| crystal | method | remark | ideal work of separation (W_sep) [J m⁻²] |
|---|---|---|---|
| tetragonal MoSi2 (001) on an AlB2-type YSi2 (11-20) substrate | ML-r²SCAN+rVV10 | this method failed a lab check | 2.15 |
| P63/mmc Hf(0001) on Fm-3m NaCl(100) | ML-r²SCAN+rVV10 | this method failed a lab check | 0.49 |
| trigonal SnS2 (0001) on a SiO2 (100) (I-42d) substrate | ML-r²SCAN+rVV10 | this method failed a lab check | 0.69 |
| F-43m SiGe(110) on P3221 SiO2(10-10) | ML-r²SCAN+rVV10 | this method failed a lab check | 2.42 |